* amorphous Ta0.8Ba0.2O2.2 on monolayer WSe2: ML-r²SCAN with hybrid band edges (remark: a learned potential made the glass; this method failed a lab check) electron injection barrier 0.93 eV
* amorphous Si₀.₉In₀.₁O₁.₉₅ on a SiGe₃ substrate: ML-r²SCAN with hybrid band edges (remark: a learned potential made the glass; this method failed a lab check) electron injection barrier 2.81 eV
* amorphous ZrO₁.₄₅N₀.₃₆ on an InSb substrate: ML-r²SCAN with hybrid band edges (remark: a learned potential made the glass; this method failed a lab check) electron injection barrier 2.25 eV
* amorphous In₀.₉Nb₀.₁O₁.₆ on a GaN substrate: ML-r²SCAN with hybrid band edges (remark: a learned potential made the glass; this method failed a lab check) electron injection barrier -1.25 eV
* amorphous Er2Si2O7 on 4H-SiC: ML-r²SCAN with hybrid band edges (remark: a learned potential made the glass; this method failed a lab check; 4f levels left out) electron injection barrier 1.58 eV
* amorphous MgSrO₂ on a SiGe substrate: ML-r²SCAN with hybrid band edges (remark: a learned potential made the glass; this method failed a lab check) electron injection barrier 1.67 eV
* amorphous Zr₂Tb₂O₇ on an InGaAs₂ substrate: ML-r²SCAN with hybrid band edges (remark: a learned potential made the glass; this method failed a lab check; 4f levels left out) electron injection barrier 2.59 eV
* amorphous Hf₀.₇Sn₀.₃O₁.₇₁N₀.₁₉ on a Si substrate: ML-r²SCAN with hybrid band edges (remark: a learned potential made the glass; this method failed a lab check) electron injection barrier 0.57 eV